# Neural-network predictions

We ran ML-r2SCAN with HSE06 band edges on a TiSb2 contact to Ge(001) (remark: this method failed a lab check) and found that its electron barrier is 0.54 eV.
When a WN contact to CdS(0001) is calculated with ML-r2SCAN with HSE06 band edges (remark: this method failed a lab check), the electron barrier is 0.05 eV.
When a Cr3Ge contact to CdSe(10-10) is calculated with ML-r2SCAN with HSE06 band edges (remark: this method failed a lab check), the electron barrier is -0.09 eV.
When La2Sb on 4H-SiC(0001) is calculated with ML-r2SCAN with HSE06 band edges (remark: this method failed a lab check), the electron barrier is 1.00 eV.